At the ML-r2SCAN level, MnAl$_{6}$Zn$_{4}$Ga$_{9}$Cu$_{5}$ (space group P4/mmm, No. 123) shows a volume scaling exponent of the magnetic moment of 1.11.